Cd vacancy in Cd5Te4Se (P3m1) was studied in ML-r2SCAN with HSE06 band edges (remark: further charges may be stable), where its transition level above valence band (0/-1) equals 0.30 eV.